Calculated results with some random noise added

## hafnium dioxide (HfO$_2$) [P2$_1$/c], interstitial fluorine diffusion, monoclinic, charge state -1
approximate HSE results
migration barrier (within the (1 0 0) plane): 1.78 eV